Crystal & Theory & Remark & Electron barrier from the first layer into the second [eV] \\
\hline
In$_{0.75}$Ga$_{0.25}$As$_{0.8125}$Sb$_{0.1875}$/ZnTe heterojunction grown on GaSb(001) & ML-HSE06 + spin-orbit coupling & this method failed a lab check & 1.49 \\
GaAs0.5Sb0.5/InAs0.625P0.375 on GaSb(001) & ML-HSE06 + spin-orbit coupling & this method failed a lab check & -0.26 \\
ZnSe/Zn$_{0.3125}$Mg$_{0.6875}$S$_{0.5}$Se$_{0.5}$ heterojunction grown on GaAs(110) & ML-HSE06 + spin-orbit coupling & this method failed a lab check & 0.31 \\
Mg$_{0.6875}$Cd$_{0.3125}$S/Hg$_{0.0625}$Zn$_{0.5}$Cd$_{0.4375}$S heterojunction grown on GaAs(110) & ML-HSE06 + spin-orbit coupling & this method failed a lab check & -0.60 \\
In$_{0.8125}$Al$_{0.125}$Ga$_{0.0625}$Sb/Al$_{0.4375}$In$_{0.5625}$As heterojunction grown on InP(001) & ML-HSE06 + spin-orbit coupling & this method failed a lab check & -0.10 \\
Al$_{0.625}$In$_{0.375}$As/MgTe$_{0.5625}$S$_{0.4375}$ heterojunction grown on GaSb(001) & ML-HSE06 + spin-orbit coupling & this method failed a lab check & 0.76 \\
Ga$_{0.875}$Al$_{0.125}$P/Ga$_{0.375}$Al$_{0.625}$P heterojunction grown on GaAs(001) & ML-HSE06 + spin-orbit coupling & this method failed a lab check & -0.15 \\
GaAs/Ga$_{0.25}$In$_{0.75}$As heterojunction grown on InP(001) & ML-HSE06 + spin-orbit coupling & this method failed a lab check & -0.35 \\